Learned estimates of DFT results for real and hypothetical materials (not first-principles results)

According to ML-r2SCAN+rVV10, 43.2Ta2O5–26.3Y2O3–30.5SiO2 glass (mol%) (remark: a learned potential made the glass) has a mass density of 6.29 g cm⁻³.

According to ML-r2SCAN meta-GGA, amorphous Fe79B14P7 (remark: a learned potential made the glass) has a mass density of 7.24 g cm⁻³.

According to ML-r2SCAN+rVV10, amorphous Bi46Fe36Zr18 oxide (remark: a learned potential made the glass) has a mass density of 7.16 g cm⁻³.

According to ML-r2SCAN+rVV10, 68.1SiO2–27.2MgO–4.7Nb2O5 glass (mol%) (remark: a learned potential made the glass) has a mass density of 2.75 g cm⁻³.

At the ML-r2SCAN+rVV10 level, 97.4SiO2–2.6Y2O3 glass (mol%) (remark: a learned potential made the glass) shows a mass density of 2.35 g cm⁻³.

According to ML-r2SCAN+rVV10, amorphous As52Zr19Si20In9 oxide (remark: a learned potential made the glass) has a mass density of 4.06 g cm⁻³.

According to ML-r2SCAN+rVV10, Ti41As14S45 glass (remark: a learned potential made the glass) has a mass density of 3.79 g cm⁻³.

According to ML-r2SCAN+rVV10, amorphous Ta48Hf27Si25 oxide (remark: a learned potential made the glass) has a mass density of 6.60 g cm⁻³.

At the ML-r2SCAN+rVV10 level, amorphous Ga20Ge10Se38Te32 (remark: a learned potential made the glass) shows a mass density of 4.97 g cm⁻³.

At the ML-r2SCAN+rVV10 level, 41.4Ta2O5–38.7Al2O3–19.8HfO2 glass (mol%) (remark: a learned potential made the glass) shows a mass density of 6.44 g cm⁻³.

At the ML-r2SCAN+rVV10 level, Ge16Te77Se7 glass (remark: a learned potential made the glass) shows a mass density of 5.40 g cm⁻³.

At the ML-r2SCAN+rVV10 level, amorphous Zr65La24Bi11 oxide (remark: a learned potential made the glass) shows a mass density of 6.08 g cm⁻³.

At the ML-r2SCAN+rVV10 level, amorphous Ta49Zr25Al21Si5 oxide (remark: a learned potential made the glass) shows a mass density of 6.23 g cm⁻³.

At the ML-r2SCAN meta-GGA level, glassy Co74Sr16Cr10 (remark: a learned potential made the glass) shows a mass density of 6.62 g cm⁻³.

At the ML-r2SCAN+rVV10 level, 60Nb2O5–40Al2O3 glass (mol%) (remark: a learned potential made the glass) shows a mass density of 4.04 g cm⁻³.

According to ML-r2SCAN+rVV10, 24.2Al2O3–41ZrO2–34.8HfO2 glass (mol%) (remark: a learned potential made the glass) has a mass density of 6.02 g cm⁻³.

At the ML-r2SCAN+rVV10 level, La0.42Ca0.42Si0.16O1.119N0.167 glass (remark: a learned potential made the glass) shows a mass density of 4.61 g cm⁻³.

At the ML-r2SCAN+rVV10 level, Ge14Sb15Te71 glass (remark: a learned potential made the glass) shows a mass density of 5.66 g cm⁻³.

According to ML-r2SCAN+rVV10, 94SiO2–6MgO glass (mol%) (remark: a learned potential made the glass) has a mass density of 2.26 g cm⁻³.

At the ML-r2SCAN meta-GGA level, Si66Fe23B11 glass (remark: a learned potential made the glass) shows a mass density of 4.60 g cm⁻³.

According to ML-r2SCAN+rVV10, 76.5SnO2–9.3Ga2O3–7.4Al2O3–6.8In2O3 glass (mol%) (remark: a learned potential made the glass) has a mass density of 6.18 g cm⁻³.

According to ML-r2SCAN+rVV10, 58.8HfO2–34.2ZnO–7B2O3 glass (mol%) (remark: a learned potential made the glass) has a mass density of 7.77 g cm⁻³.

According to ML-r2SCAN+rVV10, amorphous As69Ge31 oxide (remark: a learned potential made the glass) has a mass density of 3.99 g cm⁻³.

At the ML-r2SCAN+rVV10 level, 70.1SnO2–25.3In2O3–4.5Ga2O3 glass (mol%) (remark: a learned potential made the glass) shows a mass density of 6.64 g cm⁻³.

According to ML-r2SCAN meta-GGA, N59Zr41 glass (remark: a learned potential made the glass) has a mass density of 5.66 g cm⁻³.

At the ML-r2SCAN+rVV10 level, 94ZrO2–6CaO glass (mol%) (remark: a learned potential made the glass) shows a mass density of 5.37 g cm⁻³.

At the ML-r2SCAN+rVV10 level, amorphous Zr58Nb42 oxide (remark: a learned potential made the glass) shows a mass density of 5.12 g cm⁻³.

At the ML-r2SCAN+rVV10 level, Ti24In6Te70 glass (remark: a learned potential made the glass) shows a mass density of 5.37 g cm⁻³.

According to ML-r2SCAN meta-GGA, glassy Fe78Mg9P8Zr5 (remark: a learned potential made the glass) has a mass density of 6.70 g cm⁻³.

At the ML-r2SCAN+rVV10 level, 83TiO2–14Nb2O5–2.9Ta2O5 glass (mol%) (remark: a learned potential made the glass) shows a mass density of 4.36 g cm⁻³.

At the ML-r2SCAN+rVV10 level, amorphous Hf52P48 oxide (remark: a learned potential made the glass) shows a mass density of 5.48 g cm⁻³.

At the ML-r2SCAN+rVV10 level, Ge17Ag8Se49Te26 glass (remark: a learned potential made the glass) shows a mass density of 5.14 g cm⁻³.